VPt3 on AlN(10-10) was studied in ML-r2SCAN with HSE06 band edges (remark: this method failed a lab check), where its electron barrier equals 3.00 eV.
ZrGe on a Ga₂AsSb(001) substrate was studied in ML-r2SCAN with HSE06 band edges (remark: this method failed a lab check), where its electron barrier equals 0.07 eV.
Zn on AlGaN2(0001) was studied in ML-r2SCAN with HSE06 band edges (remark: this method failed a lab check), where its electron barrier equals 1.70 eV.
Within ML-r2SCAN with HSE06 band edges, ErZn₁₂ on a SiGe(110) substrate (remark: this method failed a lab check; 4f levels left out) is found to have an electron barrier of 0.66 eV.
Within ML-r2SCAN with HSE06 band edges, Y₅Sn₃ on a SiGe(001) substrate (remark: this method failed a lab check) is found to have an electron barrier of 0.34 eV.
Within ML-r2SCAN with HSE06 band edges, TiAl₃ on a β-Ga₂O₃(001) substrate (remark: this method failed a lab check) is found to have an electron barrier of -0.11 eV.
Co₂Si on a CdTe(001) substrate was studied in ML-r2SCAN with HSE06 band edges (remark: this method failed a lab check), where its electron barrier equals 0.51 eV.
Within ML-r2SCAN with HSE06 band edges, AuGa2 on ZnO(10-10) (remark: this method failed a lab check) is found to have an electron barrier of -0.10 eV.